compound; space group; method; stiffness coefficient c11 [GPa]
AlGa2(PO4)3; C2; ML-r2SCAN+U; 76
ZnSc2O4; Fd-3m; ML-r2SCAN; 253
BaPtZn2; R-3m; ML-r2SCAN; 117
TiYLa4N4; #1; ML-r2SCAN; 143
Sn2RhHf2; #12; ML-r2SCAN; 183
Ag3Pt2; #166; ML-r2SCAN; 280
Y4Lu5Tl3Si6Ir7; #67; ML-r2SCAN; 214
Pd2Zn4Mn3MgLa2Sr4; #1; ML-r2SCAN; 66
GdIr2O6; P-31m; ML-r2SCAN; 278
Fe18ZnNb4Sc; #191; ML-r2SCAN; 270
Fe16Al4TiSc3; #59; ML-r2SCAN; 223
FrGd2O2F9; P-1; ML-r2SCAN; 69